{"formula": "hexagonal Ba14ZnGe7Te28S", "sg": "P63/mmc", "xc": "ML-HSE06", "estimated band gap [eV]": 1.2}
{"formula": "hexagonal ScTi3Cu12", "sg": "P-6m2", "xc": "ML-r2SCAN", "estimated band gap [eV]": 0.0}
{"formula": "MgCd7S8", "sg": "F-43m", "xc": "ML-r2SCAN and r2SCAN+rVV10", "electronic permittivity": 5.2}
{"formula": "melt-quenched amorphous Ta24Se63S8Te5", "xc": "ML-r2SCAN+rVV10", "remark": "a learned potential made the glass", "formation energy [eV/atom]": -0.7}
{"formula": "amorphous Ge8Ga4Se88", "xc": "ML-HSE06", "remark": "a learned potential made the glass", "estimated gap without tail states [eV]": 2.2}
{"formula": "melt-quenched amorphous P50As19S19Zr12", "xc": "ML-r2SCAN with HSE06's shift", "remark": "a learned potential made the glass; this method failed a lab check", "estimated Tauc gap [eV]": 1.3}
{"formula": "tetragonal Ti3PtSe6", "sg": "I4mm", "xc": "ML-r2SCAN", "estimated band gap [eV]": 0.0}
{"formula": "amorphous Si55Sc37Sr8 oxide", "xc": "ML-r2SCAN", "remark": "a learned potential made the glass", "formation energy [eV/atom]": -3.2}
{"formula": "orthorhombic BaMgSe2", "sg": "Pnma", "xc": "ML-r2SCAN", "hole mass [m_e]": 0.9}
{"formula": "trigonal Cu2GaAlO4", "sg": "P-3m1", "case": "nickel substitutional on aluminum", "xc": "ML-r2SCAN with HSE06 band edges", "remark": "further charges may be stable", "transition level above valence band (+1/0) [eV]": 0.6}
{"formula": "melt-quenched amorphous Si0.59Mg0.41O1.137N0.302", "xc": "ML-HSE06", "remark": "a learned potential made the glass", "estimated gap with tail states [eV]": 4.4}
{"formula": "monoclinic Na3YMn3O3(BO3)4", "sg": "Pm", "xc": "ML-HSE06", "estimated band gap [eV]": 2.7}
{"formula": "rhombohedral NaRhO2(0001) on a bcc Cr(110) substrate, coincidence cell 2", "xc": "ML-r2SCAN+rVV10", "remark": "this method failed a lab check", "work of separation [J/m²]": 0.9}
{"formula": "rhombohedral silicon(IV) selenide (10-11) surface", "sg": "R-3m", "case": "from the bulk band edges", "xc": "ML-HSE06", "ionization energy [eV]": 6.4}
{"formula": "tetragonal Ag3AuZn4", "sg": "I4/mmm", "xc": "ML-r2SCAN", "phonon-limited resistivity at 300 K [μΩ cm]": 6}
{"formula": "orthorhombic Mn5CP2", "sg": "Pnma", "xc": "ML-r2SCAN", "formation energy [eV/atom]": -0.4}
{"formula": "CaMn5Al7", "sg": "Imm2", "xc": "ML-r2SCAN", "phonon-limited resistivity at 300 K [μΩ cm]": 86}
{"formula": "orthorhombic Si5Ge5Sb4As6", "sg": "C2221", "case": "germanium diffusing interstitially, ion charge: 3, path: the easiest", "xc": "ML-r2SCAN+rVV10 on a learned potential's paths", "migration barrier [eV]": 0.5}
{"formula": "cubic V6NiPd", "sg": "Pm-3", "xc": "ML-r2SCAN", "formation energy [eV/atom]": -0.1}
{"formula": "1L GaS/TaN(100)", "xc": "ML-r2SCAN+rVV10 with HSE06 band edges", "remark": "this method failed a lab check", "electron barrier [eV]": 0.7}
{"formula": "hexagonal gallium(II) telluride", "sg": "P63/mmc", "case": "gallium–tellurium anti-site defect pair, charge: 0", "xc": "ML-r2SCAN+rVV10", "energy to exchange two nearby atoms [eV]": 3.1}
{"formula": "orthorhombic ZnIn2HfAs4 (110) surface", "sg": "Pmn21", "xc": "ML-r2SCAN+rVV10", "ionization energy [eV]": 5.4}
{"formula": "orthorhombic Bi2ThSe5", "sg": "Pnma", "xc": "ML-r2SCAN", "static dielectric constant": 42}
{"formula": "tetragonal Cu2HgGeS4", "sg": "I-42m", "xc": "ML-r2SCAN", "remark": "without LO-TO splitting", "highest zone-center phonon frequency [cm-1]": 375}
{"formula": "hexagonal MnNi3 (10-10) surface", "sg": "P63/mmc", "xc": "ML-r2SCAN", "work function [eV]": 4.6}
{"formula": "triclinic Ba2SrB6F24", "sg": "P-1", "xc": "ML-r2SCAN", "hole mass [m_e]": 32}
{"formula": "melt-quenched amorphous 81.7SiO2-12.4Bi2O3-3.6P2O5-2.4B2O3 (mol%)", "xc": "ML-r2SCAN", "remark": "a learned potential made the glass", "static dielectric constant": 6.4}
{"formula": "In0.5625Ga0.4375As0.1875P0.75Sb0.0625/AlAs heterojunction, strained to GaAs0.9375P0.0625 (001)", "xc": "ML-HSE06 + spin-orbit coupling", "remark": "this method failed a lab check", "hole barrier from the first layer into the second [eV]": 0.5}
{"formula": "Mg3Rh5C2", "sg": "P4/mbm", "xc": "ML-r2SCAN", "plasma frequency [eV]": 3.8}
{"formula": "Pt", "sg": "Fm-3m", "case": "dilute Te solute", "xc": "ML-r2SCAN", "heat of solution from its element [eV]": 0.6}
{"formula": "melt-quenched amorphous In3Te73Ge24", "xc": "ML-r2SCAN+rVV10", "remark": "a learned potential made the glass", "formation energy [eV/atom]": 0.0}
{"formula": "monoclinic potassium copper phosphate", "sg": "P21", "case": "300 K", "xc": "ML-r2SCAN+rVV10", "isotopically pure lattice thermal conductivity [W/(m K)]": 1.4}